SrBiSb2 (Pmc21), (010) surface by ML-RPBE => RPBE ΔE_ads(*H) 0.24 eV
monoclinic Lu3AgO6 (P2/m) by ML-r2SCAN => static dielectric constant κ 16.3
iridium (100)/monolayer gallium selenide junction by ML-r²SCAN+rVV10 with HSE06 band edges (remark: this method failed a lab check) => electron Schottky barrier 1.11 eV
orthorhombic YZn3P3 (Pnma) by ML-r2SCAN => hole effective mass 0.47 m₀
amorphous Hf20Ge23Se57 by ML-r2SCAN (remark: a learned potential made the glass) => static k value 17.3
hexagonal TlYF5 (P6_522) by ML-r²SCAN+U => hole effective mass 4.4 m₀
melt-quenched amorphous BF (atomic ratio B:F = 73:27, 2.340 g/cm3) by ML-r²SCAN+rVV10 (remark: a learned potential made the glass) => Young's modulus E 242 GPa
melt-quenched amorphous NbGeSe (atomic ratio Nb:Ge:Se = 9:46:45) by ML-r²SCAN+rVV10 (remark: a learned potential made the glass) => volumetric mass density 4.89 g/cc
tetragonal AgMg2GaTe4 (110) (I-42m) by ML-RPBE => RPBE ΔE_ads(*H) 0.94 eV
hexagonal lanthanum (0001) on trigonal zirconium ditelluride (0001) by ML-r²SCAN+rVV10 (remark: this method failed a lab check) => ideal work of separation 1.72 J/m2
B2 KF (100) by ML-r2SCAN => E_surf 0.37 J/m2
monoclinic SrZrF6 (P2_1/c), neutral vacancy on the F sublattice (VF), F-rich regime by ML-r2SCAN => E_f 6.36 eV